Estimated by a model fitted to DFT

Formula	Space group	System	Method	Remark	Result
α-Al2O3	R-3c	one Ag atom in place of a host Al atom with an interstitial Co atom as its nearest neighbour	estimated HSE06	shallow levels aren't counted	ε(-1/-2) − E_V 7.43 eV
β-Si3N4	P63/m	nearest-neighbour pair of one N atom in place of a host Si atom and a single Na atom replacing Si	ML-predicted HSE06	shallow levels aren't counted	ε(0/-1) above the valence band maximum 1.57 eV
wurtzite ZnO	-	H_i interstitial beside interstitial Cu	ML-estimated HSE06	shallow levels aren't counted	transition level above valence band (+3/+2) 0.33 eV
α-quartz SiO2	-	vacancy left by a missing O atom and one Sn atom in place of a host Si atom on neighbouring sites	surrogate HSE06	shallow levels aren't counted	location of ε(+2/0) above the valence band edge 2.13 eV
bixbyite Sc2O3	-	F substituting for O next to one C atom in place of a host Sc atom	ML-HSE06	shallow levels aren't counted	+2/0 level relative to the VBM 3.99 eV
diamond cubic Si	-	one Nb atom in place of a host Si atom directly beside the P-on-Si substitution	ML-HSE06	shallow levels aren't counted	+2/+1 ionization level above the VBM 0.35 eV
monoclinic ZrO2	-	first-neighbour pair formed by a single Ge atom replacing Zr and one Na atom in an interstitial position	ML-estimated HSE06	shallow levels aren't counted	position of the +1/-1 level above the VBM 3.56 eV
β-Ga2O3	-	Sn on Ga's site next to interstitial Li	ML-predicted HSE06	shallow levels aren't counted	+2/0 level, VBM-referenced 4.13 eV
diamond	-	oxygen in place of one carbon atom next to an extra, interstitial lithium atom	estimated HSE06	shallow levels aren't counted	ε(+1/0) referenced to the valence band edge 2.13 eV
HfO2	Pca21	Si_Hf substitution next to interstitial Mn	surrogate HSE06	shallow levels aren't counted	transition level above valence band (+5/+4) 0.91 eV
Hf0.5Zr0.5O2 in hafnia's polar orthorhombic form, with Hf and Zr in alternate (001) planes	-	Ag_Hf substitutional defect and a single Hf vacancy on neighbouring sites	estimated HSE06	shallow levels aren't counted	ε(-4/-5) above the valence band maximum 2.32 eV
CaF2	Fm-3m	interstitial Li and Ca at an interstitial site side by side	estimated HSE06	shallow levels aren't counted	location of ε(+1/0) above the valence band edge 9.42 eV
sinoite (Si2N2O)	-	Cl interstitial next to a H_i interstitial	surrogate HSE06	shallow levels aren't counted	transition level for +2/+1 relative to the VBM 1.09 eV
wurtzite GaN	P63mc	nearest-neighbor pair of a Zn atom occupying a Ga site and Cd at a Ga site	surrogate HSE06	shallow levels aren't counted	+1/0 ionization level above the VBM 0.08 eV
argutite (GeO2)	-	Nb at a site normally held by Ge directly beside In occupying one Ge site	ML-predicted HSE06	shallow levels aren't counted	E(+1/0) − E_VBM 0.04 eV
4H-SiC	P63mc	Cr on C's site next to N on C's site	ML-predicted HSE06	shallow levels aren't counted	thermodynamic +3/+2 level above the valence band 0.57 eV
cubic BN	-	nearest-neighbor pair of a Lu_B substitution and aluminum on the boron site	ML-predicted HSE06	shallow levels aren't counted	+1/0 charge-state transition energy above the VBM 0.76 eV
hexagonal La2O3	-	C_La-O_i pair	estimated HSE06	shallow levels aren't counted	-1/-3 charge-state transition energy above the VBM 4.27 eV
zinc-blende GaAs	-	Ba replacing a Ga atom next to Si at a Ga site	ML-predicted HSE06	shallow levels aren't counted	transition level above valence band (+2/+1) 0.01 eV
2H-AlN	-	nearest-neighbour pair of a single Zn atom replacing Al and an extra Cr atom between lattice sites	ML-HSE06	shallow levels aren't counted	location of ε(+2/+1) above the valence band edge 0.94 eV
bixbyite In2O3	-	complex of La substituting for In and interstitial O	estimated HSE06	shallow levels aren't counted	energy of the 0/-2 transition above the valence band top 2.41 eV
2H-tungsten(IV) selenide	-	complex of the vanadium interstitial and the Li interstitial	estimated DFT-HSE06	shallow levels aren't counted	E(2+/+) - E_VBM 0.88 eV
InGaZnO4	P2/m	N occupying one O site directly beside the Mn-on-Zn substitution, an ordered alloy	estimated HSE06	shallow levels aren't counted	E(+4/+1) − E_VBM 1.02 eV
bixbyite Y2O3	-	C on the Y site next to Hf in place of one Y atom	ML-predicted HSE06	shallow levels aren't counted	position of the 0/-2 level above the VBM 4.4 eV